Estimates, from a fitted model

compound | ML-estimated thermal conductivity [W/(m K)]
tetragonal Fe0.995Nd0.005VO4 (I4_1/amd) is 5.5
Ca5Al1.4Pr0.6Sb6 is 1.00
Ba2CaP2 is 1.33
LaNd0.95Gd0.05Te3 is 0.86
Ti2SnPb3O8 is 1.39
rhombohedral K2O6TeZr (R3) is 5.4
AgCu2S2 is 3.70
CsFeO2 is 3.13